Machine-learning estimates, not calculations

We ran estimated r2SCAN+rVV10 on Ag(111) on B-ended ScB2(11−21) (aluminium diboride structure) (remark: this method has passed no lab check, and failed one on pairs that react) and found that its work of separation is 2.3 J m-2.
We ran estimated r2SCAN+rVV10 on Pbca ZnSb(010) on Cmcm BaPdS2(110) and found that its work of separation is 0.4 J m-2.
We ran estimated r2SCAN+rVV10 on I4/m Hf5Te4(110) on I4/m Nb5Te4(110) and found that its work of separation is 1.4 J m-2.
When PbI2(0001) [4H polytype] covered by Ga(001) is calculated with estimated r2SCAN+rVV10 (remark: this method failed a lab check: work of separation), the work of separation is 0.3 J m-2.
We ran estimated r2SCAN+rVV10 on AuBr(001) covered by cubic CsPbBr3(100) and found that its work of separation is 0.3 J m-2.
When ScPt3(110) covered by Pt3Si(10-1) is calculated with estimated r2SCAN+rVV10, the work of separation is 3.7 J m-2.
We ran estimated r2SCAN+rVV10 on MoP(10-10) covered by LaS(100) and found that its work of separation is 2.4 J m-2.
When P-3m1 BaMg2Sb2(10-11) on P31c Si3N4(10-10) is calculated with estimated r2SCAN+rVV10, the work of separation is 1.7 J m-2.